Machine-learning estimates, not calculations

According to estimated r²SCAN+rVV10, V8N(110) [P42/mnm] covered by SrMg(110) [Pm-3m] has an interfacial work of separation of 2.13 J m⁻². At the estimated r²SCAN+rVV10 level, FeRh(100) [Pm-3m] covered by LaCu2(0001) [P6/mmm] shows an interfacial work of separation of 3.62 J m⁻². At the estimated r²SCAN+rVV10 level, Y5Ge3(0001) [P63/mcm] covered by HfB2(0001) [P6/mmm] shows an interfacial work of separation of 3.4 J m⁻². According to estimated r²SCAN+rVV10, Fm-3m ZrB12(100) on Fm-3m NaBr(100) (remark: this method failed a lab check: work of separation) has an interfacial work of separation of 0.43 J m⁻². According to estimated r²SCAN+rVV10, GeSe(100) [Pnma] covered by BaAg2(011) [Imma] (remark: this method failed a lab check: work of separation) has an interfacial work of separation of 0.84 J m⁻². At the estimated r²SCAN+rVV10 level, BaNiO3(10-10) [P63/mmc] covered by TiSb2(110) [I4/mcm] (remark: this method failed a lab check: work of separation) shows an interfacial work of separation of 1.15 J m⁻². At the estimated r²SCAN+rVV10 level, TbNiSb(110) [F-43m] covered by YSi2(10-11) [P6/mmm] (remark: this method failed a lab check: work of separation) shows an interfacial work of separation of 1.79 J m⁻². At the estimated r²SCAN+rVV10 level, Co(0001) [P63/mmc] covered by NbP(001) [I41md] shows an interfacial work of separation of 4.26 J m⁻².